Surrogate-model predictions for possibly hypothetical materials (not first-principles results):

ML-r2SCAN run on Mn2Rh3In2 (space group No. 99) finished: mean sound speed = 2.82 km/s
ML-r2SCAN run on TaNi4Mg (space group No. 216) finished: mean sound speed = 3.47 km/s
ML-r2SCAN run on Zr3AlPd18Pt3 (space group P4/mmm) finished: mean sound speed = 2.64 km/s
ML-r2SCAN run on Zn2Cr7Ge8Pt8Rh7 (space group No. 166) finished: mean sound speed = 2.59 km/s
ML-r2SCAN run on ZrRu6P4 (space group P-6m2) finished: mean sound speed = 3.93 km/s
ML-r²SCAN+rVV10 run on BaAgScTe2S (space group No. 63) finished: mean sound speed = 2.51 km/s
ML-r2SCAN run on TiPdPt2 (space group No. 123) finished: mean sound speed = 3.05 km/s
ML-r²SCAN+rVV10 run on Ge10H18CoMg2O8 (space group No. 14) finished: mean sound speed = 2.22 km/s
ML-r2SCAN run on Hf16ZrTaZnIn3 (space group No. 29) finished: mean sound speed = 2.28 km/s
ML-r2SCAN run on Hf5Ni11Sb4 (space group Pnma) finished: mean sound speed = 2.70 km/s
ML-r²SCAN+rVV10 run on K3Ce2U4AgS12 (space group C2/m) finished: mean sound speed = 2.17 km/s
ML-r2SCAN run on LaAgGa2W4 (space group No. 123) finished: mean sound speed = 2.50 km/s
ML-r2SCAN run on CaPd (space group No. 62) finished: mean sound speed = 2.32 km/s
ML-r2SCAN run on Zn2Si2AgIr2Pt3 (space group No. 123) finished: mean sound speed = 2.48 km/s
ML-r2SCAN run on LiCaV4Co2Mo5 (space group P312) finished: mean sound speed = 3.19 km/s
ML-r2SCAN run on Ni2TaGe (space group No. 225) finished: mean sound speed = 1.95 km/s
ML-r2SCAN run on YMgMnSe4 (space group P6522) finished: mean sound speed = 2.33 km/s
ML-r²SCAN+rVV10 run on FeH22C36N8O13 (space group No. 2) finished: mean sound speed = 2.78 km/s
ML-r2SCAN run on Hf2ScC2 (space group No. 12) finished: mean sound speed = 3.86 km/s
ML-r2SCAN run on PrNiTi4 (space group No. 74) finished: mean sound speed = 2.94 km/s
ML-r2SCAN run on La2Ir2Sn2C (space group C2/m) finished: mean sound speed = 2.21 km/s
ML-r2SCAN run on Ni9GaB8 (space group No. 63) finished: mean sound speed = 4.14 km/s
ML-r2SCAN run on Ag6Ga3Bi2 (space group No. 166) finished: mean sound speed = 1.33 km/s
ML-r2SCAN run on Ba(SCN)2 (space group C2/c) finished: mean sound speed = 2.11 km/s